Estimated by a model fitted to DFT

Si-I, pair made of sulfur at a substitutional site and vanadium at a substitutional site by ML-DFT-HSE06 -> binding energy of the complex ((S$_{\mathrm{Si}}$-vanadium$_{\mathrm{Si}}$)$^{+}$ formed from S$_{\mathrm{Si}}^{+}$ + vanadium$_{\mathrm{Si}}^{0}$, energy cost of separating the pair) 1.61 eV
alpha-quartz GeO2 in P3121, Al_Ge substitution next to a Fe atom occupying a Ge site by surrogate HSE06 (remark: shallow levels aren't counted) -> thermodynamic charge transition level (0/-1) from the valence band 2.06 eV
monoclinic HfO2, complex of lutetium on the hafnium site and tellurium on the oxygen site by ML-HSE06 (remark: shallow levels aren't counted) -> depth of the +5/+3 level below the CBM 4.56 eV
zinc-blende GaAs, nearest-neighbor pair of an extra, interstitial As atom and a Ba_Ga substitution by ML-predicted HSE06 -> binding energy of the complex formed via Ba_Ga(0) + As_i(+1) → Ba_Ga–As_i(+1) 0.82 eV